Approximate values from a learned model for possibly hypothetical materials (not first-principles results).

formula & space group & system & theory & antisite pair formation energy (nearby sites) [eV] \\
\hline
LaCuP & No. 194 & interchange of one La atom and one Cu atom, charge: 0 & ML-DFT (r2SCAN) & 5.45 \\
UVGa₂Si₂Au₄ & No. 1 & interchange of one Si atom and one U atom, charge: 0 & ML-DFT (r2SCAN) & 2.29 \\
Ba₆Ti₃TeMoO₁₈ & No. 137 & interchange of one Te atom and one Ti atom, charge: 0 & ML-DFT (r2SCAN) & 0.75 \\
MnCuB₂Pt₁₃ & No. 99 & interchange of one Cu atom and one Mn atom, charge: 0 & ML-DFT (r2SCAN) & -0.19 \\
YFeH4 & Cmcm & Fe and Y on each other's sites, charge: 0 & ML-r2SCAN+rVV10 & 5.82 \\
ordered Zr₀.₅Ti₀.₅Au₃ & No. 12 & interchange of one Au atom and one Ti atom, charge: 0 & ML-DFT (r2SCAN) & 0.94 \\
SmPt₂Mg & No. 51 & interchange of one Pt atom and one Mg atom, charge: 0 & ML-DFT (r2SCAN) & 1.95 \\
Mn₄Ge & No. 87 & interchange of one Mn atom and one Ge atom, charge: 0 & ML-DFT (r2SCAN) & 0.68 \\
Nb₈V & No. 139 & interchange of one V atom and one Nb atom, charge: 0 & ML-DFT (r2SCAN) & -0.23 \\
TbMnSi & No. 129 & interchange of one Si atom and one Tb atom, charge: 0 & ML-DFT (r2SCAN) & 5.22 \\
Pt3Cu & Pm-3m & Cu and Pt on each other's sites, charge: 0 & ML-DFT (r2SCAN) & 0.35 \\
SrAg2Au4 & I4/mmm & Ag and Au on each other's sites, charge: 0 & ML-DFT (r2SCAN) & 0.11 \\
Cd₂In₂Te₅ & No. 4 & interchange of one In atom and one Cd atom, charge: 0 & ML-r2SCAN+rVV10 & 0.15 \\
SnSe & Fm-3m & Sn and Se on each other's sites, charge: 0 & ML-r2SCAN+rVV10 & 2.16 \\
SrGd₄O₇ & No. 2 & interchange of one Sr atom and one Gd atom, charge: 0 & ML-DFT (r2SCAN) & 0.49 \\
Zr₃C₂ & No. 70 & interchange of one C atom and one Zr atom, charge: 0 & ML-DFT (r2SCAN) & 12.23 \\
ZnHfO₃ & No. 161 & interchange of one Hf atom and one Zn atom, charge: 0 & ML-DFT (r2SCAN) & 0.49 \\
FeIr₃ & No. 221 & interchange of one Ir atom and one Fe atom, charge: 0 & ML-DFT (r2SCAN) & 0.35 \\
Hf₃Ge & No. 82 & interchange of one Ge atom and one Hf atom, charge: 0 & ML-DFT (r2SCAN) & 3.22 \\
ordered Mg₀.₅Hg₀.₅Te & No. 115 & interchange of one Hg atom and one Mg atom, charge: 0 & ML-r2SCAN+rVV10 & 0.00 \\
Sc₂OsZn & No. 225 & interchange of one Zn atom and one Os atom, charge: 0 & ML-DFT (r2SCAN) & 0.19 \\
NiIrSn₄ & No. 123 & interchange of one Ni atom and one Ir atom, charge: 0 & ML-DFT (r2SCAN) & 0.30 \\
Nb₉S₂ & No. 55 & interchange of one S atom and one Nb atom, charge: 0 & ML-DFT (r2SCAN) & 1.93 \\
Gd6CrO12 & R-3 & Gd and Cr on each other's sites, charge: 0 & ML-DFT (r2SCAN) & 1.60 \\